Machine-learning estimates, not calculations

Calculations on an Au(110)/Pd4S(001) stack with ML-predicted r2SCAN+rVV10 yield an interfacial work of separation of 2.72 J/m2.